Properties predicted by machine learning for real and hypothetical materials (not calculations)

- NaTlS [Pnma], scandium substitutional on thallium (ScTl): ML-HSE06 (remark: further charges may be stable) donor level (+/0) above E_v 1.49 eV
- Nd2GaO3N [I4mm]: ML-r2SCAN (remark: without LO-TO splitting) highest phonon wavenumber at q = 0 (without LO–TO splitting) 694 cm⁻¹
- LaHfNbO6 [P4_2nm], (100) face: ML-r²SCAN+rVV10 ionization potential 7.07 eV
- amorphous In42Sn33W25 oxide: ML-r2SCAN (remark: a learned potential made the glass) total dielectric constant (electronic + ionic) 15.0
- MgY in contact with Si(111), with segregated Cl: ML-r2SCAN specific interface energy γ_i -1.28 J m⁻²
- CrSH [Pmmn]: ML-HSE06 predicted band gap E_g 1.73 eV
- tetragonal AgGaS2(101) on orthorhombic BaTiO3(100): ML-r²SCAN+rVV10 (remark: this method failed a lab check) W_sep 0.88 J m⁻²
- Pb4Te2SeS [P2/m], at 300 kelvin: ML-r²SCAN+rVV10 κ_lat without phonon-isotope scattering 1.05 W m-1 K-1
- Nb5Mo2Pd2S3N3 [R3m], neutral N vacancy, N-rich: ML-r²SCAN+rVV10 formation energy 2.66 eV
- WSSe monolayer (S side down) on a RhTe2 electrode: ML-r²SCAN+rVV10 with HSE06 band edges (remark: this method failed a lab check) Schottky barrier Φ_n 0.88 eV
- Y2AgGdSe4 [P-6m2], at 300 kelvin: ML-r2SCAN κ_lat without phonon-isotope scattering 2.02 W m-1 K-1
- PdPtSb [P6_3mc]: ML-r2SCAN shear elastic modulus 25.7 GPa